Slide 4: Zn$_{0.3}$Mn$_{0.7}$As at a glance
ML-estimated forbidden gap: 0.96 eV

Slide 4: K$_{2}$Be(SO$_{3}$)$_{2}$ at a glance
ML-estimated forbidden gap: 6.45 eV

Slide 4: Si3As1.9P0.1 at a glance
ML-estimated forbidden gap: 0.71 eV

Slide 4: LaScMn$_{8}$O$_{13}$ at a glance
ML-estimated forbidden gap: 2.08 eV